Values estimated by a neural network for possibly hypothetical materials:

Ag2 Cd1 Se4 Si1 in Pmn21, #31 was studied in ML-DFT-r2SCAN, where its high-frequency dielectric constant ε∞ (r2SCAN) equals 6.9.

Within ML-DFT-PBEsol, K4 Na2 O6 Te1 in P21/c, #14 is found to have an optical dielectric constant of 3.1.